Estimates from a network trained on simulations for real and hypothetical materials (not calculations)

| Crystal | Symmetry | Functional | Reflectance at 650 nm [%] |
|---|---|---|---|
| P3 Rh1 Si2 | Imm2, no. 44 | ML-r²SCAN | 39.2 |
| Ca1 Ga2 | Imma, no. 74 | ML-r²SCAN | 54.8 |
| Hf2 S3 | R$\bar{3}$, no. 148 | ML-r²SCAN | 42.9 |
| Au9 Ni1 Pd2 | P$\bar{6}$2m, no. 189 | ML-r²SCAN | 63.9 |
| Sr2Li6CaCo4Cu2Pt6 | P3m1 | ML-r²SCAN | 53.9 |
| C1b MnRhSb | - | ML-r²SCAN | 35.1 |
| Ni1 Pd5 Sb2 | Immm, no. 71 | ML-r²SCAN | 61.5 |
| La8As3TeS4 | R-3m | ML-r²SCAN | 11.5 |
| SrHg2Cd9 | Ibam | ML-r²SCAN | 74.5 |
| Ca14 Ga1 Sn1 | Amm2, no. 38 | ML-r²SCAN | 69.3 |
| Au1 La1 Zn4 | P$\bar{6}$m2, no. 187 | ML-r²SCAN | 58.4 |
| Au3 Ca1 In3 P2 | P6$_3$/mmc, no. 194 | ML-r²SCAN | 50.6 |
| Nb2AlCo | C2/m | ML-r²SCAN | 57.7 |
| Ca2 Pt1 Ru4 Zn3 | P$\bar{4}$m2, no. 115 | ML-r²SCAN | 61.5 |
| Al16 Co3 Ga1 Zr6 | P$\bar{3}$m1, no. 164 | ML-r²SCAN | 55.6 |
| Co1 La4 Zn1 | F$\bar{4}$3m, no. 216 | ML-r²SCAN | 66.8 |
| Al4InRh2Au4 | Pmm2 | ML-r²SCAN | 58.0 |
| Sc3Ni13B2 | P6/mmm | ML-r²SCAN | 63.9 |
| In1 Tc2 | P6$_3$/mmc, no. 194 | ML-r²SCAN | 60.5 |
| Ba3 Mn2 Si2 | Immm, no. 71 | ML-r²SCAN | 42.7 |
| Ba2RhB10 | Pbam | ML-r²SCAN | 38.8 |
| Au8 Ga1 Si2 | C2/m, no. 12 | ML-r²SCAN | 70.8 |
| Se2 Sn1 Y3 | P4/nmm, no. 129 | ML-r²SCAN | 34.7 |
| Cu2 Ga1 Mg8 | C2/m, no. 12 | ML-r²SCAN | 81.5 |